A fitted model's guesses for materials that may not exist (not simulated directly)

[ML-HSE06] La₁₄AlSn (No. 123): predicted band gap = 0.00 eV
[ML-HSE06] BaSrCeHfO₆ (No. 2): predicted band gap = 4.29 eV
[ML-HSE06] Mn2S3BrF4 (C2/m): predicted band gap = 1.70 eV
[ML-HSE06] RbNaCaLu₄O₈ (No. 13): predicted band gap = 5.41 eV
[ML-HSE06] ScH₂Br₃ (No. 194): predicted band gap = 3.03 eV
[ML-HSE06] Sc₂Y₂O₄TeF₂ (No. 14): predicted band gap = 2.34 eV
[ML-HSE06] AlWO₅ (No. 7): predicted band gap = 2.24 eV
[ML-HSE06] AlGaSi2Pt2Au2 (Cccm): predicted band gap = 0.00 eV
[ML-DD-RSH-CAM] AlVN₂ (No. 194): predicted band gap = 1.23 eV
[ML-HSE06] Ca₃Cu₁₂PtSn₁₆O₄₈ (No. 42): predicted band gap = 2.16 eV
[ML-HSE06] La₃YCe₄As₈ (No. 166): predicted band gap = 0.00 eV
[ML-HSE06] Rb2LiAlGeF10 (Fm-3m): predicted band gap = 8.99 eV
[ML-DD-r2SCANH with spin-orbit coupling] LaMgAl₃C₂N₂ (No. 12): predicted band gap = 1.58 eV
[ML-HSE06] NaAu3Si (Pa-3): predicted band gap = 0.00 eV
[ML-HSE06] Ca₁₀Nb₆O₂₅ (No. 174): predicted band gap = 4.23 eV
[ML-HSE06] MgVSiS5 (P1): predicted band gap = 1.50 eV